This document contains no calculations or measurements, only machine-learned estimates of what each named method would give. Some random noise has been added.

For the binding energy (positive if they attract) (between neutral defects) of Ag on Si's site next to Au on Ge's site in zinc-blende SiGe (F-43m, an ordered alloy), ML-predicted HSE06 yields about 0.63 eV.
Estimated binding energy (energy cost of separating the pair) for neutral pair from neutral constituents for a Ni interstitial neighboring a S interstitial in zinc-blende Si0.5Ge0.5 (an ordered alloy) (ML-predicted HSE06): 1.26 eV.
Property: interstitial detachment energy (cost of moving the added interstitial far from the cluster, all species neutral); system: the F_i defect bound to a monovacancy with three S substituted in its first shell in diamond cubic Si (Fd-3m); ML-predicted HSE06 value: about 3.2 eV.
Density functional theory with ML-predicted HSE06 puts the binding energy of the added interstitial for an extra Nb atom between lattice sites held at a vacancy whose nearest neighbours include one Be in Si (silicon) (remark: all defects neutral) at 2.7 eV.
Q: What is the ML-predicted HSE06 trapping energy (energy released when the neutral cluster binds one more neutral interstitial) for a cluster of one Sb substituted next to a vacancy in diamond cubic silicon (Fd-3m, No. 227) with the O interstitial attached? A: 2.2 eV.
Next is the (Fe_Si + Y_Si) complex in zinc-blende SiGe (ordered alloy), where ML-predicted HSE06 puts the binding energy (positive if they attract) (between neutral defects) at about 0.9 eV.
In this work, the pair binding energy (energy cost of separating the pair) for neutral pair from neutral constituents for In$_{Ge}$–Sc$_{Si}$ in zinc-blende SiGe (No. 216, an ordered alloy) at the ML-predicted HSE06 level is about 0.20 eV.
System: a complex of substitutional boron and a zirconium interstitial defect in diamond-cubic germanium; functional: ML-predicted HSE06; binding energy (positive if they attract) (between neutral defects): 1.4 eV.
System: the (Cr_Ge–V_Si) defect complex in zincblende SiGe (alloy with ordered site occupancy); functional: ML-predicted HSE06; pair binding energy (positive means attraction) for neutral defects: 1.9 eV.
For reference, the ML-predicted HSE06 vacancy-dopant cluster binding energy (amount by which the neutral cluster lies below all its isolated neutral parts) for a cluster of four Ga substituted next to a vacancy in Ge is 2.1 eV.
